Rough figures, taken from calculations and perturbed at random.

The approximate PBE0 data give the (−/2−) thermodynamic transition level above the valence band edge for Hf on Al's site in alpha-Al2O3 (R-3c) (remark: some electrons of Hf_Al(-2) may be the host's own) as 8.3 eV.
The value we adopt for the approximate HSE06 (0/−) thermodynamic transition level above the valence band edge of O on Se's site next to Ta on W's site in 2H-WSe2 (P63/mmc) is about -0.01 eV.
System: Hf on Al's site next to a vacancy of O in alpha-Al2O3 (R-3c); functional: approximate PBE0; (2−/3−) thermodynamic transition level above the valence band edge: 7.66 eV.
The approximate r²SCAN data give the (2+/0) thermodynamic transition level above the valence band edge for Mg on Si's site next to S on O's site in α-quartz SiO2 (P3221) as about 1.48 eV.
This section concerns a H interstitial paired with a N atom occupying an O lattice site in alpha-alumina (remark: N_O–H_i(+4) may not be converged; the host may rearrange around N_O–H_i(+4)), whose (4+/2+) thermodynamic transition level above the valence band edge in approximate PBE0 is 0.8 eV.
The (2−/3−) thermodynamic transition level above the valence band edge for Mg on Hf's site next to W on Hf's site in HfZrO4 (Pc, an ordered alloy), according to approximate r²SCAN, is 4.2 eV.
Within approximate r²SCAN, the (+/0) thermodynamic transition level above the valence band edge for a N interstitial paired with Ge at a substitutional site in c-silicon comes to about 0.39 eV.
For a Mg atom occupying a Si lattice site paired with a B atom occupying a Si lattice site in beta-silicon nitride, we find the approximate PBE0 (2−/3−) thermodynamic transition level above the valence band edge to be 3.00 eV.
Note that the approximate HSE06 (0/−) thermodynamic transition level above the valence band edge for an As vacancy paired with a Mg atom occupying a Ga lattice site in zinc-blende gallium arsenide is 0.95 eV.
The approximate PBE0 number for the (2+/0) thermodynamic transition level above the valence band edge of Al on Mg's site next to interstitial H in MgO (Fm-3m) is about 5.0 eV.
Question: For an O vacancy paired with an Y atom occupying a Hf lattice site in monoclinic hafnium oxide, what is the (0/−) thermodynamic transition level above the valence band edge in approximate PBE0? Answer: about 5.1 eV.
System: an Y atom occupying a Hf lattice site paired with an Al atom occupying a Zr lattice site in HZO (HfZrO₄) (Pc, alloy with ordered site occupancy); functional: approximate r²SCAN; (0/2−) thermodynamic transition level above the valence band edge: about 0.45 eV.
If you need the (0/−) thermodynamic transition level above the valence band edge for Y on Ca's site next to a vacancy of F in CaF2 (Fm-3m), approximate r²SCAN gives about 8.15 eV.
The predicted (0/−) thermodynamic transition level above the valence band edge for an Al vacancy paired with a B atom occupying an Al lattice site in 2H-aluminum nitride (remark: B_Al–v_Al can rearrange into a lower defect), using approximate PBE0, is about 2.8 eV.
At the approximate r²SCAN level, the (0/2−) thermodynamic transition level above the valence band edge for an Y atom occupying a Zr lattice site paired with a Ga atom occupying a Zr lattice site in monoclinic zirconia (P2₁/c) (remark: the host may rearrange around Ga_Zr–Y_Zr(0)) is about 0.69 eV.
Note on C on O's site next to N on O's site in beta-Ga2O3 (C2/m): (+/−) thermodynamic transition level above the valence band edge with approximate r²SCAN is about 2.12 eV.
Method: approximate r²SCAN; property: (3−/4−) thermodynamic transition level above the valence band edge; structure: a Sr atom occupying a Hf lattice site paired with a C atom occupying an O lattice site in monoclinic hafnium oxide; value: 3.56 eV.
